# Values estimated by a neural network for possibly hypothetical materials (not calculations)

bilayer Fe₂N by ML-r²SCAN+rVV10 (remark: this method failed a lab check) -> work of separation W_sep 0.430 J m⁻²
ThMnPo3 [Cmcm], Th on Po's site by ML-HSE06 (remark: further charges may be stable) -> transition level ε(+/0) measured from the VBM 0.49 eV
rhombohedral YZnAsO [R-3m, no. 166], antisite arsenic on the oxygen sublattice (As_O) by ML-HSE06 (remark: further charges may be stable) -> transition level ε(0/-) measured from the VBM 0.09 eV
tetragonal MgAs₂ [I4₁22, no. 98], oxygen atom occupying an arsenic lattice site (O_As) by ML-HSE06 (remark: further charges may be stable) -> transition level ε(+/0) measured from the VBM 0.49 eV
rhombohedral Tl₄Y₃BiS₈ [R-3m, no. 166] by ML-r²SCAN+rVV10 -> estimated Eg 1.21 eV
BaMo(PO4)2 [P-1] by ML-r²SCAN+U -> E_f -2.66 eV/atom
trigonal calcium metaphosphate [P-31m, no. 162], beryllium atom occupying an oxygen lattice site (Be_O) by ML-HSE06 (remark: further charges may be stable) -> transition level ε(+/0) measured from the VBM 4.15 eV
monoclinic Y₃TaNb₂C₆ [C2/m, no. 12] by ML-r2SCAN -> bulk modulus 213 GPa
Mg14Al9Cu4 [P2/c], (11-1) surface by ML-r2SCAN -> electron work function 3.80 eV
cubic Ga₃AlP₄ [P-43m, no. 215], lanthanum atom occupying an aluminum lattice site (La_Al) by ML-HSE06 (remark: further charges may be stable) -> transition level ε(+/0) measured from the VBM 0.04 eV
tetragonal KNaAgPS₄ [I-4, no. 82] by ML-r²SCAN and r²SCAN+rVV10 -> static dielectric constant κ 8.3
rhombohedral K₄Ga₃NpS₈ [R-3m, no. 166] by ML-r²SCAN+rVV10 -> estimated Eg 0.35 eV
MoSi₂(001)/SrMg₂As₂(0001) contact by ML-r²SCAN+rVV10 with HSE06 band edges (remark: this method failed a lab check) -> electron barrier height 0.82 eV
Pm-3m KZnF3(100) on Cmc21 Sr2Nb2O7(010) by ML-r²SCAN+rVV10 with HSE06 band edges -> barrier height for holes going from KZnF₃ to Sr₂Nb₂O₇ -0.50 eV
orthorhombic Ca₄Pd₃Ge [Pmm2, no. 25], Ca/Pd site exchange, charge: 0 by ML-r2SCAN -> energy cost of swapping two nearby atoms 1.92 eV
orthorhombic DyPtGa (010) surface [Pnma, no. 62] by ML-r2SCAN -> electron work function 3.86 eV
cubic Sr₅Ta₂O₁₂ [P2₁3, no. 198] by ML-HSE06 -> high-frequency dielectric constant ε∞ 3.17
amorphous Te63As37 oxide by ML-r²SCAN with HSE06's shift (remark: a learned potential made the glass; this method failed a lab check) -> estimated Tauc bandgap Eg 3.70 eV
tetragonal RbGe₂HfTaO₇ [P4/mmm, no. 123] by ML-HSE06 -> estimated Eg 2.96 eV
orthorhombic BaPb₂CdI₈ [Pmmm, no. 47] by ML-HSE06 -> estimated Eg 2.72 eV
Hf₁₉.₆Ta₇.₄Si₅.₁O₆₇.₉ glass by ML-r2SCAN (remark: a learned potential made the glass) -> low-frequency dielectric constant 15.3
orthorhombic BaZnGeSe₄ (100) surface [I222, no. 23] by ML-r2SCAN -> ionization potential (IP) 6.02 eV
Si₂₅.₇Ba₉.₁Ge₆.₆O₂₈.₁N₃₀.₄ glass by ML-r2SCAN (remark: a learned potential made the glass) -> low-frequency dielectric constant 9.8
amorphous La60N26Si14 oxide by ML-r2SCAN (remark: a learned potential made the glass) -> low-frequency dielectric constant 18.9
rhombohedral MgHgSeS [R3m, no. 160], oxygen atom occupying a selenium lattice site (O_Se) by an ML model of the study of a defect (r²SCAN+rVV10, against HSE06's band edges) (remark: further charges may be stable) -> formation energy of the defect with the Fermi level at mid-gap, under growth conditions that favour it 1.89 eV
orthorhombic Ca₂AuZn₃ [Fmmm, no. 69] by ML-r2SCAN -> ρ(300 K) 16.9 uOhm cm
antimony-tellurium-selenium glass (13 at.% Sb, 75 at.% Te and 12 at.% Se) by ML-r²SCAN+rVV10 (remark: a learned potential made the glass) -> mass per unit volume 5.70 g/cm^3
film of WTe₂(001) on Au₂O₃(100) by ML-r²SCAN+rVV10 (remark: this method failed a lab check) -> W_sep 0.84 J m⁻²
monoclinic Ag₃Zn₄In₂ [C2/m, no. 12] by ML-r2SCAN -> estimated Eg 0.00 eV
monoclinic C₃H₉AlCl₃As [P2₁/m, no. 11] by ML-r²SCAN+rVV10 -> effective mass of electrons 1.78 m₀
monolayer Sb2Te3 on ZrSiTe by ML-r²SCAN+rVV10 with HSE06 band edges (remark: this method failed a lab check) -> electron barrier height 0.39 eV
tetragonal magnesium germanium nitride [I-42d, no. 122], antisite germanium on the nitrogen sublattice (Ge_N) by ML-DD-RSH-CAM (remark: further charges may be stable) -> transition level ε(0/-) measured from the VBM 3.28 eV